Rough figures, taken from calculations and perturbed at random.

This section concerns interstitial Mo (Mo_{i}) diffusion in hexagonal gallium mononitride (#186, wurtzite, q = +3, unpaired electrons: 3) (remark: If the spin changes on the way, to 1 unpaired electrons, the barrier in r2SCAN could be as low as 1.70 eV; If the spin changes on the way, to 1 unpaired electrons, the barrier in HSE06 could be as low as 1.93 eV), whose migration barrier within the (0 0 1) plane in approximate DFT-HSE06 is about 2.09 eV.
System: interstitial C (C_{i}) diffusion in orthorhombic titanium disilicide (#70, C54); functional: approximate DFT-r2SCAN; Em along [1 0 0]: about 1.32 eV.
In the case of migration of the Cu_{Zn}–V_{Zn} pair in cubic zinc telluride (#216, zinc-blende, q = -3) (remark: The guest and the vacancy have formal charges of one sign, so they may repel, and be kept together only by the definition), the Em (3D) from approximate DFT-HSE06 is 1.7 eV.
The approximate DFT-HSE06 functional places the Em along [0 0 1] for Ag migration by the interstitial mechanism in SiO2 (P3221, α-quartz, charge +1) at about 0.33 eV.
Result for Cl migration by the vacancy mechanism in ZnSe (F-43m, zinc-blende, on Se's site, paired with a vacancy of Se, charge +3) (remark: The guest and the vacancy have formal charges of one sign, so they may repel, and be kept together only by the definition), approximate DFT-HSE06 level, Em (3D): 1.71 eV.
Approximate DFT-r2SCAN predicts the Em (3D) for Zr migration by the vacancy mechanism in Ru (P63/mmc, hcp, on Ru's site, paired with a vacancy of Ru) to be about 2.48 eV.
As for Y migration by the vacancy mechanism in BAs (F-43m, zinc-blende, on B's site, paired with a vacancy of B, charge -3) (remark: In r2SCAN the search met a form with two or more host atoms on other elements' sites, 1.8 eV under the path's top), the Em (3D) with approximate DFT-HSE06 comes out at 3.4 eV.
Using approximate DFT-r2SCAN, we find that the Em (3D) for interstitial O (O_{i}) diffusion in cubic gallium monophosphide (#216, zinc-blende, q = 0) is about 2.28 eV.
With approximate DFT-r2SCAN, the Em along [0 1 0] for interstitial Pt (Pt_{i}) diffusion in orthorhombic yttrium(III) fluoride (#62, orthorhombic, q = +2) is 1.59 eV.
In this work, the Em along [0 0 1] for migration of the Sc_{Hf}–V_{Hf} pair in monoclinic hafnium(IV) oxide (#14, monoclinic, q = -5) (remark: The guest and the vacancy have formal charges of one sign, so they may repel, and be kept together only by the definition) at the approximate DFT-r2SCAN level is 2.5 eV.
With exchange and correlation described by approximate DFT-r2SCAN, the migration barrier within the (0 0 1) plane for Zr migration by the interstitial mechanism in AlN (P63mc, wurtzite, charge +4) (remark: In r2SCAN a form with the displaced host atom further from the guest, or the host further rearranged, lies up to 0.6 eV below the lowest compact form) is 1.97 eV.
The Em along [0 0 1] for interstitial Al (Al_{i}) diffusion in trigonal silicon(IV) oxide (#154, α-quartz, q = +3), according to approximate DFT-HSE06, is about 0.25 eV.
The approximate DFT-HSE06 Em along [0 0 1] for migration of the W_{Sn}–V_{Sn} pair in tetragonal tin(IV) oxide (#136, rutile, q = -2) is about 4.21 eV.
Result for interstitial K (K_{i}) diffusion in cubic carborundum (#216, 3C, q = +1, unpaired electrons: 2) (remark: If the spin changes on the way, to 0 unpaired electrons, the barrier in r2SCAN could be as low as 1.42 eV; If the spin changes on the way, to 0 unpaired electrons, the barrier in HSE06 could be as low as 1.24 eV), approximate DFT-r2SCAN level, Em (3D): 1.2 eV.
